Surrogate-model predictions for real and hypothetical materials:

Formula; Method; Work per unit area to rigidly separate the interface [J/m²]
Pt(100)/single-layer PbI2; ML-r2SCAN+rVV10; 1.5